Surrogate-model predictions

At the surrogate r²SCAN+rVV10 level, P63/m Nb3Se4(11-20) on P213 RhSi(111) shows a work of separation W_sep of 1.4 J/m2.

According to surrogate r²SCAN+rVV10, SrTiO3(110) on top of La2Hf2O7(110) has a work of separation W_sep of 0.8 J/m2.